Approximate values from a learned model for possibly hypothetical materials.

amorphous In77Mg23 oxide | ML-r2SCAN+rVV10 (remark: a learned potential made the glass) | elastic modulus: 113 GPa
amorphous Ge0.28Te0.35S0.37 | ML-r2SCAN+rVV10 (remark: a learned potential made the glass) | elastic modulus: 18.9 GPa
amorphous W0.62Ta0.26Cr0.12 | ML-DFT-r2SCAN (remark: a learned potential made the glass; the modulus is about 15% above a fully relaxed glass's) | elastic modulus: 194 GPa
amorphous La49W35Al16 oxide | ML-r2SCAN+rVV10 (remark: a learned potential made the glass) | elastic modulus: 64 GPa
amorphous Ge0.33Sb0.16Se0.28S0.23 | ML-r2SCAN+rVV10 (remark: a learned potential made the glass) | elastic modulus: 26.6 GPa
amorphous Ta79Si21 | ML-DFT-r2SCAN (remark: a learned potential made the glass; the modulus is about 15% above a fully relaxed glass's) | elastic modulus: 180 GPa
amorphous SiBAlLaOxNy (Si:B:Al:La = 41:24:18:17, O:N = 25:75) | ML-r2SCAN+rVV10 (remark: a learned potential made the glass) | elastic modulus: 145 GPa
amorphous La46S23In31 | ML-r2SCAN+rVV10 (remark: a learned potential made the glass) | elastic modulus: 48.4 GPa
amorphous Nb0.82Pb0.18O2.23 | ML-r2SCAN+rVV10 (remark: a learned potential made the glass) | elastic modulus: 55 GPa
amorphous Al0.57Ti0.26Ge0.17O1.715 | ML-r2SCAN+rVV10 (remark: a learned potential made the glass) | elastic modulus: 131 GPa
amorphous Co0.54Zr0.27P0.19 | ML-DFT-r2SCAN (remark: a learned potential made the glass; the modulus is about 15% above a fully relaxed glass's) | elastic modulus: 151 GPa
amorphous Ta61Mg31P8 oxide | ML-r2SCAN+rVV10 (remark: a learned potential made the glass) | elastic modulus: 96 GPa